Calculated results with some random noise added

[approximate HSE06] wurtzite AlN (P63mc), vacancy of Al next to a vacancy of N (remark: v_Al can rearrange into a lower defect): association energy for neutral pair from neutral constituents (positive = bound) = 4.43 eV
[approximate HSE06] 4H-SiC (P63mc), S on C's site next to interstitial O: association energy for Fermi level in the middle of the gap (positive = bound) = 0.26 eV
[approximate HSE06] alpha-quartz SiO2, (V_Si–As_Si) defect complex: association energy for (As_Si–V_Si)[0] formed from As_Si[+] + V_Si[-] (positive = bound) = 2.72 eV
[approximate HSE06] monoclinic Ga2O3, (Zr_Ga–Be_Ga) defect complex: association energy for (Be_Ga–Zr_Ga)[+] formed from Be_Ga[0] + Zr_Ga[+] (positive = bound) = 0.09 eV
[approximate HSE06] diamond cubic Si (Fd-3m, #227), (Sn_Si–Sb_Si) defect complex: association energy for Fermi level in the middle of the gap (positive = bound) = -0.18 eV
[approximate HSE06] ordered Hf0.5Zr0.5O2 (Pc, #7), (Sr_Hf–N_O) defect complex, an ordered alloy (remark: the host may rearrange around N_O–Sr_Hf(+6); N_O–Sr_Hf(+6) may not be converged; the host may rearrange around N_O(+5); N_O(+5) may not be converged; the host may rearrange around Sr_Hf(+1)): association energy for (N_O–Sr_Hf)[6+] formed from N_O[5+] + Sr_Hf[+] (positive = bound) = 0.47 eV
[approximate HSE06] bixbyite In2O3 (Ia-3), Mg on In's site next to a vacancy of In: association energy for (Mg_In–V_In)[3-] formed from Mg_In[-] + V_In[2-] (positive = bound) = -0.52 eV
[approximate HSE06] diamond-cubic Ge, (O_i–V_Ge) defect complex: association energy for neutral pair from neutral constituents (positive = bound) = 1.07 eV
[approximate HSE06] rutile SnO2, (Nb_Sn–N_O) defect complex: association energy for (N_O–Nb_Sn)[+] formed from N_O[0] + Nb_Sn[+] (positive = bound) = -0.1 eV
[approximate HSE06] α-Al2O3, (V_O–Ge_Al) defect complex (remark: Ge_Al–v_O can rearrange into a lower defect): association energy for neutral pair from neutral constituents (positive = bound) = 2.13 eV
[approximate HSE06] CaF2 (Fm-3m, #225), (H_i–V_Ca) defect complex (remark: v_Ca–H_i(-3) may not be converged): association energy for (V_Ca–H_i)[3-] formed from V_Ca[2-] + H_i[-] (positive = bound) = -0.67 eV
[approximate HSE06] monoclinic HfO2 (P21/c), Sr on Hf's site next to a vacancy of O: association energy for (Sr_Hf–V_O)[2-] formed from Sr_Hf[2-] + V_O[0] (positive = bound) = 0.58 eV
[approximate HSE06] baddeleyite (ZrO2), (Hf_Zr–Ge_Zr) defect complex: association energy for (Ge_Zr–Hf_Zr)[+] formed from Ge_Zr[+] + Hf_Zr[0] (positive = bound) = 0.03 eV
[approximate HSE06] C-type Y2O3, (N_O–N_O) defect complex: association energy for neutral pair from neutral constituents (positive = bound) = 1.39 eV
[approximate HSE06] B4 ZnO, (F_O–Cl_O) defect complex: association energy for (Cl_O–F_O)[2+] formed from Cl_O[+] + F_O[+] (positive = bound) = -0.29 eV
[approximate HSE06] β-Si3N4 (P63/m, #176), (P_Si–P_Si) defect complex (remark: P_Si–P_Si(-6) may not be converged; some electrons of P_Si–P_Si(-6) may be the host's own; some electrons of P_Si(-3) may be the host's own): association energy for (P_Si–P_Si)[6-] formed from P_Si[3-] + P_Si[3-] (positive = bound) = -1.95 eV
[approximate HSE06] hexagonal GaN, (F_N–C_Ga) defect complex: association energy for (C_Ga–F_N)[2+] formed from C_Ga[+] + F_N[+] (positive = bound) = 1.81 eV
[approximate HSE06] zincblende GaAs (F-43m, #216), (Te_As–Be_Ga) defect complex: association energy for (Be_Ga–Te_As)[0] formed from Be_Ga[-] + Te_As[+] (positive = bound) = 0.54 eV
[approximate HSE06] α-SnO (P4/nmm, #129), (Na_Sn–Ga_Sn) defect complex: association energy for (Ga_Sn–Na_Sn)[2-] formed from Ga_Sn[-] + Na_Sn[-] (positive = bound) = -0.45 eV
[approximate HSE06] cubic ZnS, (V_Zn–V_S) defect complex: association energy for (V_S–V_Zn)[2-] formed from V_S[0] + V_Zn[2-] (positive = bound) = 1.44 eV
[approximate HSE06] zincblende GaP (F-43m, #216), (V_P–O_P) defect complex (remark: the host may rearrange around O_P–v_P(0); O_P–v_P can rearrange into a lower defect; v_P can rearrange into a lower defect): association energy for Fermi level in the middle of the gap (positive = bound) = 1.05 eV
[approximate HSE06] bromellite (BeO), (H_i–F_O) defect complex: association energy for (F_O–H_i)[2+] formed from F_O[+] + H_i[+] (positive = bound) = -0.86 eV
[approximate HSE06] rhombohedral perovskite LaAlO3, (Si_Al–Mg_Al) defect complex: association energy for neutral pair from neutral constituents (positive = bound) = 5.66 eV